Approximate values from a learned model for known or invented materials (not calculations):

[ML-DFT-r2SCAN] CsK₇Ca₇Hf₇Ag₇ (Pbcm, no. 57): states at Fermi level = 0.57 per eV per atom